# Machine-learning estimates for known or invented materials

ML-r2SCAN+rVV10 gives amorphous arsenic-tellurium-selenium (23 at.% As, 64 at.% Te and 13 at.% Se) (remark: a learned potential made the glass) a density ρ of 5.39 g/cc. ML-r2SCAN+rVV10 predicts that amorphous Si51Al49 oxynitride with 44% N (remark: a learned potential made the glass) has a density ρ of 2.95 g/cc. ML-r2SCAN+rVV10 predicts that amorphous aluminum-selenium-sulfur (13 at.% Al, 67 at.% Se and 20 at.% S) (remark: a learned potential made the glass) has a density ρ of 3.63 g/cc. ML-r²SCAN predicts that amorphous iron-tantalum-phosphorus (68 at.% Fe, 20 at.% Ta and 12 at.% P) (remark: a learned potential made the glass) has a density ρ of 10.00 g/cc. ML-r2SCAN+rVV10 gives amorphous Nb56Fe44 oxide (remark: a learned potential made the glass) a density ρ of 4.61 g/cc. ML-r2SCAN+rVV10 predicts that amorphous Ga/Ta-doped Nb₂O₅ (17 cation % Ga and 4 cation % Ta) (remark: a learned potential made the glass) has a density ρ of 4.36 g/cc. ML-r2SCAN+rVV10 predicts that amorphous Mg44In42Nb14 oxide (remark: a learned potential made the glass) has a density ρ of 5.26 g/cc. ML-r2SCAN+rVV10 predicts that amorphous scandium-tellurium-sulfur (4 at.% Sc, 28 at.% Te and 68 at.% S) (remark: a learned potential made the glass) has a density ρ of 3.41 g/cc.